At the ML-r2SCAN+U level, Fe2 K1 O16 Rb1 W4 (P-3, trigonal) shows an effective hole mass of 11 m₀. At the ML-r2SCAN+rVV10 level, Cs6Rb2Au12Se5S5 (P31m) shows an effective hole mass of 4 m₀. According to ML-r2SCAN, Ca2AlNbO6 (I4/m) has an effective hole mass of 1.9 m₀. According to ML-r2SCAN+U, F9 Li1 Mn3 O4 Ra2 Se1 (P21/c, monoclinic) has an effective hole mass of 25 m₀. At the ML-HSE06 with spin-orbit coupling where it matters, averaged at 300 K level, BeInAsSe (R3m) shows a ⟨mh*⟩ (HSE06) of 0.3 m₀. According to ML-r2SCAN+rVV10, Ca1 Se2 Sr1 (P63/mmc, hexagonal) has an effective hole mass of 0.7 m₀. At the ML-r2SCAN+rVV10 level, Br6 Ho1 K3 (R-3, rhombohedral) shows an effective hole mass of 8 m₀. At the ML-r2SCAN level, Na2MnZr2S6 (C2/m) shows an effective hole mass of 6 m₀.